* TiAl(101)–SrO-terminated SrTiO3(001) interface: ML-r2SCAN+rVV10 with HSE06 band edges electron barrier 0.04 eV
* a-Ta2O5–TiO2 (72.4 mol% Ta2O5, 27.6 mol% TiO2): ML-r2SCAN with HSE06's shift (remark: a learned potential made the glass; this method failed a lab check) estimated Tauc gap 4.47 eV
* SrCo2Mo6Pb3O24 [P1]: ML-r2SCAN, without spin-orbit coupling, over all directions electron effective mass 8.7 m_e
* Nb3Ru [Fm-3m]: ML-r2SCAN shear modulus 82 GPa
* ScHI2 [P63/mmc]: ML-HSE06 electronic permittivity 5.87
* Pd2AsGe2(010) surface [C222]: ML-BEEF-vdW, on RPBE's structures adsorption energy of H by BEEF-vdW 0.11 eV
* monolayer PtS2/VN(100): ML-r2SCAN+rVV10 with HSE06 band edges (remark: this method failed a lab check) electron barrier 0.65 eV
* Zr3Pd4Sn4 [Immm]: ML-r2SCAN shear modulus 50 GPa
* Os(0001) on AlN(10−10) (wurtzite structure): ML-r2SCAN+rVV10 with HSE06 band edges electron barrier 3.28 eV
* ScNi2Si [P63/mmc], neutral Sc vacancy, Sc-rich: ML-r2SCAN formation energy 4.00 eV
* Si9As12P2 [P21/c]: ML-r2SCAN static dielectric constant 9.6
* DyNi4Zn2 [I4/mmm]: ML-r2SCAN plasma frequency 3.93 eV
* NaBa4B10O18BrF2 [P21/c]: ML-r2SCAN electronic permittivity by r2SCAN 2.75
* orthorhombic Cu2GeTe3(101)/rhombohedral Te4O9(0001) interface: ML-r2SCAN+rVV10 with HSE06 band edges (remark: this method failed a lab check) electron barrier 0.52 eV
* RbGd2LiTe4(001) surface [Cmcm], from the bulk band edges: ML-HSE06 ionization potential 5.00 eV
* Ti10Zn7Bi3Te3Pt2(011) surface [Amm2]: ML-BEEF-vdW, on RPBE's structures adsorption energy of CO by BEEF-vdW -1.73 eV